Estimated by a model fitted to DFT

{"formula": "zinc blende boron nitride", "case": "complex of a Cu dopant on a B site and a Mg dopant on a B site", "xc": "ML-predicted HSE06 hybrid DFT", "remark": "shallow levels aren't counted", "transition level above valence band (+1/0) [eV]": 0.25}
{"formula": "α-quartz silicon dioxide", "sg": "P3221", "case": "Pt(i) migration, q = +1", "xc": "ML-predicted r2SCAN meta-GGA", "migration barrier [eV]": 0.58}
{"formula": "monoclinic gallium(III) oxide", "case": "complex of a Si dopant on a Ga site and a Sr dopant on a Ga site", "xc": "surrogate HSE06 hybrid DFT", "binding energy (positive if they attract) (Si_Ga(+1) + Sr_Ga(-1) → Si_Ga–Sr_Ga(0)) [eV]": 0.56}
{"formula": "HfZrO4", "sg": "Pc", "case": "W on Zr's site next to interstitial Na, an ordered alloy", "xc": "ML-estimated HSE06 hybrid DFT", "remark": "shallow levels aren't counted", "transition level above valence band (+3/+2) [eV]": 3.05}
{"formula": "alpha-aluminum oxide", "case": "complex of a B dopant on an Al site and a Cl dopant on an O site", "xc": "estimated HSE06 hybrid DFT", "remark": "shallow levels aren't counted", "transition level above valence band (+3/+2) [eV]": 0.07}
{"formula": "beta-silicon carbide", "case": "complex of an O dopant on a C site and an interstitial Cu atom", "xc": "ML-HSE06 hybrid DFT", "remark": "shallow levels aren't counted", "transition level above valence band (+3/+1) [eV]": 0.63}
{"formula": "monoclinic hafnia", "case": "complex of a Na dopant on a Hf site and an O monovacancy", "xc": "surrogate HSE06 hybrid DFT", "remark": "shallow levels aren't counted", "transition level above valence band (+2/+1) [eV]": 0.36}
{"formula": "alpha-germanium", "case": "complex of a substitutional Sb atom and an interstitial K atom", "xc": "estimated HSE06 hybrid DFT", "binding energy (positive if they attract) (Sb_Ge(+1) + K_i(+1) + 2 e⁻ → Sb_Ge–K_i(0)) [eV]": -0.07}